Properties predicted by machine learning for real and hypothetical materials (not simulated directly).

ML-DFT-r2SCAN gives Sr2IrPt3Sn4 [P-4m2] a DOS at EF with SOC of 0.460 per eV per atom.
ML-r2SCAN+rVV10 predicts that RhIrSe4 [P2/m] has a DOS at EF with SOC of 0.69 per eV per atom.
ML-r2SCAN+rVV10 predicts that La6Sb5Te [C2/m] has a DOS at EF with SOC of 0.236 per eV per atom.
ML-DFT-r2SCAN gives Sr2Ir2Si [C2/c] a DOS at EF with SOC of 0.280 per eV per atom.